Estimates, from a fitted model

For each compound: ML-estimated E_g [electron volts]; ML-estimated formation enthalpy [eV/atom]
Hg0.98Pb0.02Cl2: 4.28 -0.77
Tm2SiSe3S: 1.94 -1.60
InAgSe0.98S1.02: 1.60 -0.49
TaSn0.25Pb0.75Ir (F-43m, #216): 1.43 -0.35
EuMn2P1.8As0.2: 0.57 -0.99
P21 Na2ZnCl4: 5.90 -1.85
Dy3LuSe6: 1.45 -2.08
As2CsO8Tl: 2.86 -1.32
Pbam Cs2ZnS2: 4.01 -1.30
Si0.01Ge0.99O2: 4.81 -1.96
Ba4In6Se11.7Te1.3: 2.10 -1.29
BrN (I4/mmm, #139): 3.23 0.23
Ag2Sn0.25Ge0.75S3: 1.87 -0.31
BaLi18Mg3I26: 5.21 -1.43
PrV2GaO8: 2.85 -2.72
Sr2.55Ca2.45NbN5: 2.27 -1.14
BN0.97C0.03: 5.84 -1.31
Yb0.33VHo0.67O4: 3.58 -3.19
Na2.7K0.3HTe: 3.13 -0.77
BaGeIn2S6: 2.92 -1.08
Mo0.13W0.87Se2: 1.61 -0.66
AgInSe4Si: 2.17 -0.53
Imm2 Cu2GeSe2.62O0.38: 1.03 -0.36
Sn0.54Ge0.46O2: 3.96 -1.97
Tb0.8Y0.2Mn2O5: 1.46 -2.66
Al5Se6: 2.57 -0.98
Ca2Se4Zr (Cmmm, #65): 1.74 -1.91
CuF3I: 2.11 -1.34
Sr2TeO5: 4.03 -2.46
Cs0.1K0.9Si2P3 (C2/c, #15): 1.64 -0.48
Cd4F3P2: 1.85 -1.29
Au2BaTe2: 1.30 -0.80